Q: What does ML-r2SCAN+rVV10 give for P21/m Zn3Mo2O9(001) on R-3m Sr2NBr(0001) (remark: this method failed a lab check)?
A: The work of interfacial separation is 0.48 J/m².